ML estimates for known or invented materials (not first-principles results).

With ML-DFT (r2SCAN), we obtain for Ta8NbMo2 (space group C2/m) a resistivity at 300 K of 22 μΩ cm.

With ML-DFT (r2SCAN), we obtain for the (100) facet of Li2Si2O5 (space group Fm-3m) an ionization potential of 6.2 eV.

Calculations on IrOs2SbTe5 (space group Pnma) with ML-DFT (r2SCAN) yield an electronic permittivity by r2SCAN of 20.

With ML-DFT (r2SCAN), we obtain for the (100) facet of PtPd5ZnS2 (space group I-4m2) a work function of 5.0 eV.

With ML-DFT (r2SCAN), we obtain for Nb4CuC2Sn (space group P-6m2) a shear modulus of 84 GPa.

Calculations on Ba2YNbO6 (space group C2/m) with ML-r2SCAN, quasi-harmonic to first order yield a mean linear thermal expansion at 300 K by r2SCAN of 8 10⁻⁶/K.

Calculations on the (121) facet of MnTaWO6 (space group P4/m) with ML-DFT (PBEsol) yield an ionization potential of 5.2 eV.

With ML-r2SCAN+rVV10, we obtain for a film of cubic AuZn(100) on cubic BAs(110) (remark: this method failed a lab check) a work of separation of 1.7 J/m².

With ML-DFT (r2SCAN), we obtain for Ti2PdLaCu2In2 (space group P-4m2) a shear modulus of 35 GPa.

With ML-r2SCAN+rVV10, we obtain for the (331) facet of Ta2AuIr (space group Fm-3m) a surface energy of 2.3 J/m².

With ML-r2SCAN with HSE06 band edges, we obtain for an iridium self-interstitial in K3BaIr3SO10 (space group P-1) (in the growth that favours it most) (remark: further charges may be stable) a formation energy with Fermi level in mid gap of 4.1 eV.

Calculations on Fm-3m HoTe(100) on Pm-3m KMgF3(100) with ML-r2SCAN+rVV10 (remark: this method failed a lab check) yield a work of separation of 0.4 J/m².